monoclinic Hg₄Li₃SrRb₆Cl₂₁ [C2] by ML-HSE06 => predicted electronic band gap 2.30 eV
triclinic C₁₄H₁₈Br₂I₂N₂ [P1̄] by ML-HSE06 => predicted electronic band gap 3.50 eV
tetragonal Sn₄In₃ZnBa₂ [P4̄m2] by ML-HSE06 => predicted electronic band gap 0.00 eV
orthorhombic GaMnSr₂O₅ [Fmmm] by ML-QSGW => predicted electronic band gap 4.68 eV
YSiBO5 [P21/c] by ML-HSE06 => predicted electronic band gap 7.32 eV
PdF [R-3m] by ML-HSE06 => predicted electronic band gap 0.00 eV
BaZnBiAs [I4/mmm] by ML-HSE06 => predicted electronic band gap 0.00 eV
triclinic SiTe₇Se₈O₃₂ [P1] by ML-HSE06 => predicted electronic band gap 4.36 eV
ZnBe2Si3N6 [Pm] by ML-HSE06 => predicted electronic band gap 5.65 eV
Ca14Pr4Zn7Se10N30 [Pmn21] by ML-HSE06 (remark: 4f levels left out) => predicted electronic band gap 1.96 eV
orthorhombic BrOF₈P [Pna2₁] by ML-HSE06 => predicted electronic band gap 5.36 eV
tetragonal IrSe₆La [I4/mmm] by ML-HSE06 => predicted electronic band gap 0.00 eV
ScInCuAgO4 [P-6m2] by ML-HSE06 => predicted electronic band gap 1.94 eV
tetragonal Mo₃SeS₃ [I4₁/acd] by ML-HSE06 => predicted electronic band gap 0.00 eV
YAg6O8Cl [Fm-3m] by ML-HSE06 => predicted electronic band gap 0.00 eV
tetragonal ZrBa₂S₄ [P4₂/ncm] by ML-HSE06 => predicted electronic band gap 1.48 eV